CuZn (110)–α-cristobalite-type SiO$_{2}$ (101) interface
functional: ML-r2SCAN+rVV10 with HSE06 band edges
φ$_{Bn}$: 3.99 eV

Zn (0001)–CdF$_{2}$ (111) interface
functional: ML-r2SCAN+rVV10 with HSE06 band edges
φ$_{Bn}$: 0.28 eV

Pt (111)–α-cristobalite-type SiO$_{2}$ (101) interface
functional: ML-r2SCAN+rVV10 with HSE06 band edges
φ$_{Bn}$: 4.67 eV

NiAl (110)–YVO$_{4}$ (110) interface
functional: ML-r2SCAN+rVV10 with HSE06 band edges
φ$_{Bn}$: 0.31 eV

Pd (001)–Sr-terminated SrHfO$_{3}$ (101) interface
functional: ML-r2SCAN+rVV10 with HSE06 band edges
φ$_{Bn}$: 3.11 eV

Ti (0001)–YOF (0001) interface
functional: ML-r2SCAN+rVV10 with HSE06 band edges
φ$_{Bn}$: 1.89 eV

Al (001)–PbWO$_{4}$ (101) interface
functional: ML-r2SCAN+rVV10 with HSE06 band edges
φ$_{Bn}$: 1.41 eV

CuZn (110)–Sr$_{2}$TiO$_{4}$ (001) interface
functional: ML-r2SCAN+rVV10 with HSE06 band edges
φ$_{Bn}$: 0.90 eV

Al(111) on Ti-ended PbTiO3(100) (tetragonal perovskite structure)
functional: ML-r2SCAN+rVV10 with HSE06 band edges
φ$_{Bn}$: 0.43 eV

NiAl (110)–SnO2-terminated BaSnO$_{3}$ (001) interface
functional: ML-r2SCAN+rVV10 with HSE06 band edges
φ$_{Bn}$: -0.31 eV

Rh (001)–ZnGa$_{2}$O$_{4}$ (001) interface
functional: ML-r2SCAN+rVV10 with HSE06 band edges
φ$_{Bn}$: 1.39 eV

Pd(001) on BaWO4(001) (scheelite structure)
functional: ML-r2SCAN+rVV10 with HSE06 band edges
φ$_{Bn}$: 2.56 eV

Pt$_{3}$Sn (111)–layered boron nitride-type BN (0001) interface
functional: ML-r2SCAN+rVV10 with HSE06 band edges
φ$_{Bn}$: 3.77 eV

Cd (0001)–WO$_{3}$ (001) interface
functional: ML-r2SCAN+rVV10 with HSE06 band edges
φ$_{Bn}$: 0.30 eV

K(110) on ZnGa2O4(001) (spinel structure)
functional: ML-r2SCAN+rVV10 with HSE06 band edges
φ$_{Bn}$: -0.04 eV

Ag (111)–MgSiN$_{2}$ (100) interface
functional: ML-r2SCAN+rVV10 with HSE06 band edges
φ$_{Bn}$: 3.44 eV

Pt(111) on CaTiO3(100) (orthorhombic perovskite structure)
functional: ML-r2SCAN+rVV10 with HSE06 band edges
φ$_{Bn}$: 0.74 eV

Sn (100)–quartz-type GeO$_{2}$ (0001) interface
functional: ML-r2SCAN+rVV10 with HSE06 band edges
φ$_{Bn}$: 0.28 eV

Ir (001)–YAlO$_{3}$ (010) interface
functional: ML-r2SCAN+rVV10 with HSE06 band edges
φ$_{Bn}$: 4.30 eV

Pd (001)–Al-terminated LiAlO$_{2}$ (101) interface
functional: ML-r2SCAN+rVV10 with HSE06 band edges
φ$_{Bn}$: 3.73 eV

Ti(0001) on Nb2O5(111) (B-type pentoxide structure)
functional: ML-r2SCAN+rVV10 with HSE06 band edges
φ$_{Bn}$: 0.33 eV

Ta (110)–BeO (10$\bar{1}$0) interface
functional: ML-r2SCAN+rVV10 with HSE06 band edges
φ$_{Bn}$: 4.89 eV

Ru (0001)–KCl (001) interface
functional: ML-r2SCAN+rVV10 with HSE06 band edges
φ$_{Bn}$: 2.70 eV

Ga (010)–Ti-terminated PbTiO$_{3}$ (100) interface
functional: ML-r2SCAN+rVV10 with HSE06 band edges
φ$_{Bn}$: 0.82 eV